# Approximate values from a learned model (not first-principles results)

At the ML-r2SCAN+D4 level, trigonal Am$_{2}$GeCl$_{2}$ (space group P-3m1) shows a bulk modulus of 31.9 GPa.
At the ML-r2SCAN+rVV10 level, tetragonal TlAgGe$_{2}$As$_{4}$ (space group I-4) shows a bulk modulus of 62 GPa.
At the ML-r2SCAN level, Ta2CoSi2 (space group Immm) shows a bulk modulus of 237 GPa.
At the ML-r2SCAN level, monoclinic Be$_{2}$LiPH$_{2}$ (space group P2$_{1}$/m) shows a bulk modulus of 37.2 GPa.
According to ML-r2SCAN+rVV10, Pd5Bi2 (space group C2/m) has a bulk modulus of 136 GPa.
At the ML-r2SCAN+rVV10 level, triclinic SnGe$_{2}$Se$_{3}$ (space group P-1) shows a bulk modulus of 27.1 GPa.
According to ML-r2SCAN, orthorhombic PtIrLu$_{2}$F$_{13}$ (space group Pmm2) has a bulk modulus of 54 GPa.
At the ML-r2SCAN+rVV10 level, monoclinic GaMg$_{2}$SbO$_{6}$ (space group P2$_{1}$/c) shows a bulk modulus of 187 GPa.
At the ML-r2SCAN level, monoclinic Sc$_{5}$Y$_{3}$Se$_{5}$S$_{3}$ (space group P2/m) shows a bulk modulus of 86 GPa.
According to ML-r2SCAN+rVV10, Ra6Si2OS (space group P21/c) has a bulk modulus of 28.4 GPa.
According to ML-r2SCAN, Sc4AgSbTeSe2 (space group Cmcm) has a bulk modulus of 76 GPa.
According to ML-r2SCAN, cubic CeSrF$_{6}$ (space group Fm-3m) has a bulk modulus of 56 GPa.